Compound; Space group; System; Theory; Lattice thermal diffusivity αL [mm²/s]
MnNpVSe4; Cm, No. 8; at 300 kelvin; ML-r2SCAN; 1.2
CaY16Zn7Fe8As16O16; P-4m2, No. 115; at 300 kelvin; ML-r2SCAN; 2.2
CuMnFeS3; Cm, No. 8; at 300 kelvin; ML-r2SCAN; 2.6
Nd2SiO4Se; Pbcm; at 300 K; ML-r2SCAN; 1.3
KBa5I5Br6; Pca21, No. 29; at 300 kelvin; ML-r²SCAN+rVV10; 0.5
CuNp2Cl12; Fd-3m; at 300 K; ML-r²SCAN+rVV10; 0.5
ZnCu3O4; Cmmm, No. 65; at 300 kelvin; ML-r2SCAN; 2.1
NaLi2AgO4; C2, No. 5; at 300 kelvin; ML-r2SCAN; 1.7
KNiO2; C2/m, No. 12; at 300 kelvin; ML-r2SCAN; 3.6
Bi3PdGa5O14; P321; at 300 K; ML-r2SCAN; 0.6
La3YO6; P2/m, No. 10; at 300 kelvin; ML-r2SCAN; 1.8
Se3CoRu2O9; P-3m1, No. 164; at 300 kelvin; ML-r²SCAN+U; 2.5
CaCo3O4; Cmmm, No. 65; at 300 kelvin; ML-r2SCAN; 2.5
CrCoCl3F3; R-3; at 300 K; ML-r²SCAN+U; 2.8
Zr3N4; Fd-3m; at 300 K; ML-r2SCAN; 3.8
copper(II) gallate (CuGa2O4); Imma, No. 74; at 300 kelvin; ML-r2SCAN; 7
Ba7Pb(BO3)6; P21, No. 4; at 300 kelvin; ML-r2SCAN; 0.4
Zr2Sc6V5O23; P42/n, No. 86; at 300 kelvin; ML-r²SCAN+U; 1.0
Pb2MnO4; I4/mmm; at 300 K; ML-r²SCAN+U; 1.4
AcYAg4B2S8; I4/m, No. 87; at 300 kelvin; ML-r2SCAN; 0.32
CdCu12Hg3O16; P63/m; at 300 K; ML-r2SCAN; 1.0
Ni2OF4; C2/c, No. 15; at 300 kelvin; ML-r²SCAN+U; 1.6
Y2Sc2SiGeO10; Pnma; at 300 K; ML-r2SCAN; 2.0
AlMg2O2(PO4); I41/a, No. 88; at 300 kelvin; ML-r2SCAN; 1.8
CaLaLiTe3; P21/m, No. 11; at 300 kelvin; ML-r²SCAN+rVV10; 1.5
Ca2Al3NiF15; P63, No. 173; at 300 kelvin; ML-r2SCAN; 0.8
CaZn2F6; R-3c, No. 167; at 300 kelvin; ML-r2SCAN; 1.4
Mg2In2S5; R3m, No. 160; at 300 kelvin; ML-r²SCAN+rVV10; 3.7
Al6C3As2; R-3m, No. 166; at 300 kelvin; ML-r2SCAN; 10
CaMg3Zn6Si2O16; P3m1, No. 156; at 300 kelvin; ML-r2SCAN; 1.4
ZnTe2Se6Cl2; P-3, No. 147; at 300 kelvin; ML-r²SCAN+rVV10; 0.6
Ac3Au3As4; I-43d, No. 220; at 300 kelvin; ML-r2SCAN; 0.7